Learned estimates of DFT results for materials that may not exist (not first-principles results).

With ML-r2SCAN+rVV10, we obtain for a Re (0001)/NbSi$_2$ (0001) stack (remark: this method failed a lab check) an interfacial work of separation of 5.14 J/m2.
With ML-r2SCAN+rVV10, we obtain for a Mg (0001)/ThO$_2$ (110) stack (remark: this method failed a lab check) an interfacial work of separation of 0.89 J/m2.
With ML-r2SCAN+rVV10, we obtain for a Cr (110)/TiB (210) stack (remark: this method failed a lab check) an interfacial work of separation of 4.21 J/m2.
Calculations on a Na (110)/SrMoO$_4$ (112) stack with ML-r2SCAN+rVV10 (remark: this method failed a lab check) yield an interfacial work of separation of 0.62 J/m2.
With ML-r2SCAN+rVV10, we obtain for a W (110)/B-terminated MoB$_2$ (0001) stack (remark: this method failed a lab check) an interfacial work of separation of 5.40 J/m2.
Calculations on a Cu (001)/Mo$_2$C (110) stack with ML-r2SCAN+rVV10 (remark: this method failed a lab check) yield an interfacial work of separation of 3.47 J/m2.
Calculations on a Cr (110)/Sr-terminated SrSnO$_3$ (010) stack with ML-r2SCAN+rVV10 (remark: this method failed a lab check) yield an interfacial work of separation of 1.22 J/m2.
With ML-r2SCAN+rVV10, we obtain for Ir(111) on MoN(10−10) (δ-MoN structure) (remark: this method failed a lab check) an interfacial work of separation of 3.26 J/m2.